Formula; Space group; Functional; Result
SnTiO3; R-3, rhombohedral; ML-r2SCAN and r2SCAN+rVV10; static relative permittivity 21.8
WSi3; I4/mmm, tetragonal; ML-r2SCAN; formation energy -0.07 eV atom⁻¹